crystal	symmetry	system	theory	remark	result
monoclinic YbV₂SbO₉	C2/c, no. 15	Hᵢ	ML-HSE	further charges may be stable	transition level above valence band (0/-1) 3.67 eV
Ti2MnV4Hg4O13	Fddd	-	ML-r2SCAN+U	-	formation energy -2.16 eV/atom
triclinic Sc₂VO₅	P1, no. 1	Mg_Sc	ML-r²SCAN	further charges may be stable	transition level above valence band (0/-1) 0.75 eV
tetragonal CaInCu₄Si₄(103)	P4/mmm, no. 123	-	ML-r²SCAN	-	surface energy 0.98 J/m2